Zr$_5$Pb$_3$Se (space group No. 193), (0001) face
functional: ML-r²SCAN
surface energy σ: 1.25 J m-2

CaLa$_3$Pd$_4$ (space group No. 123)
functional: ML-r²SCAN
G: 21.1 GPa

monolayer WS2 on Cr(100)
functional: ML-r2SCAN+rVV10 with HSE06 band edges
remark: this method failed a lab check
Φ$_{Bn}$: 0.81 eV

ZrPt$_3$/GaN(10-10) Schottky junction
functional: ML-r2SCAN with HSE06 band edges
remark: this method failed a lab check
Φ$_{Bn}$: 1.10 eV

MgFeGa$_4$O$_8$ (space group No. 8), (31-1) face
functional: ML-r2SCAN+U
ionization energy: 4.57 eV

a-SiO$_2$/a-HfO$_2$ (oxide layer: 75% Ho + 25% Ba)
functional: ML-r²SCAN
remark: a learned potential made the glass; this method failed a lab check; the HfO2 is largely crystalline
threshold-voltage change (ΔV$_{TH}$): -0.663 V

Co$_5$Ge (space group No. 164), (10-11) face
functional: ML-RPBE
energy of hydrogen adsorption with the revised Perdew–Burke–Ernzerhof (RPBE) functional: -0.45 eV

MoO$_2$(HVO$_4$)·H$_2$O (space group No. 11)
functional: ML-HSE
electronic dielectric constant: 3.53